# Output of a DFT surrogate for known or invented materials (not calculations)

ML-r²SCAN gives Mg4Pd3Pt2 [C2/m] a D(E_F) of 0.30 per eV per atom.
ML-r²SCAN gives ZnGa₄CoSi₃ [C2/m] a Poisson ratio of 0.28.
ML-r2SCAN+rVV10 predicts that MnGe₁₀O₂N₈H₈ [P1̄] has an elastic tensor component C11 of 87 GPa.
ML-r2SCAN + spin-orbit coupling predicts that KBe(NH)(NH₂) [Pnma] has a VB spin-splitting coefficient α of 0.000 eV Å.